# A fitted model's guesses for known or invented materials (not first-principles results)

[ML-r²SCAN] Lu3ScAl8 (space group R3m, No. 160): intraband plasma frequency = 3.99 eV
[ML-r²SCAN] SrCoAgP (space group P4/nmm): intraband plasma frequency = 4.14 eV
[ML-r²SCAN] Ba2PdP (space group Amm2, No. 38): intraband plasma frequency = 2.09 eV
[ML-r²SCAN] Mg2In5As3Pd5Pt5 (space group R-3m): intraband plasma frequency = 4.22 eV
[ML-r²SCAN] Zr2CoSi (space group Amm2): intraband plasma frequency = 2.35 eV
[ML-r²SCAN] ScCoIr2B (space group P4/mmm): intraband plasma frequency = 2.95 eV
[ML-r²SCAN] CaPd4Au3 (space group Pmma, No. 51): intraband plasma frequency = 4.17 eV
[ML-r²SCAN] Ba2Pd3Zr6 (space group P-62m, No. 189): intraband plasma frequency = 2.16 eV
[ML-r²SCAN] La2Fe6Ge3 (space group P-62m, No. 189): intraband plasma frequency = 1.84 eV
[ML-r²SCAN] Ba6Mg50Cd2Ir21 (space group I4_1/amd, No. 141): intraband plasma frequency = 2.30 eV
[ML-r²SCAN] Sr8Ag2Mg (space group C2/m, No. 12): intraband plasma frequency = 2.13 eV
[ML-r²SCAN] Ag5ZnAl6 (space group Pma2, No. 28): intraband plasma frequency = 6.65 eV
[ML-r²SCAN] Ni2PdIn2 (space group Pmmn, No. 59): intraband plasma frequency = 5.38 eV
[ML-r²SCAN] Cu2ScIn (space group Fm-3m): intraband plasma frequency = 5.14 eV
[ML-r²SCAN] Cu2Au2Sb (space group P4/mcc, No. 124): intraband plasma frequency = 6.40 eV
[ML-r²SCAN] Fe4Rh3 (space group I4/mmm, No. 139): intraband plasma frequency = 5.38 eV